crystal & space group & theory & bulk modulus [GPa] \\
\hline
NiTc₃O₈ & No. 166 & ML-r2SCAN+U & 78 \\
NiCu3 & P-6m2 & ML-r2SCAN & 178 \\
LuHf₂TaN₄ & No. 166 & ML-r2SCAN & 271 \\
Nb₂SiBAs₂ & No. 115 & ML-r2SCAN & 175 \\
C₂H₈N₄O₄S₂ & No. 2 & ML-r2SCAN+rVV10 & 17.3 \\
Sc₅CN₄ & No. 166 & ML-LDA & 214 \\
NdCu₄As₂ & No. 166 & ML-r2SCAN+rVV10 & 113 \\
Fe₂Pt₆Rh₃Pb₄ & No. 148 & ML-r2SCAN & 148 \\
LuYGaSbO₇ & No. 91 & ML-r2SCAN+rVV10 & 191 \\
SrY₂Zn₃ & No. 123 & ML-r2SCAN & 48.4 \\
Mo3Pt6Rh2Pb9 & P21/c & ML-r2SCAN & 96 \\
Al5Sn2Te5 & C2/m & ML-r2SCAN+rVV10 & 27.0 \\
Sc6AlC4 & Pmma & ML-r2SCAN & 108 \\
La₂NiGe₆ & No. 164 & ML-r2SCAN & 84 \\
Pd₃Al & No. 221 & ML-r2SCAN & 179 \\
Zn3MnS4 & I-42m & ML-r2SCAN+rVV10 & 76 \\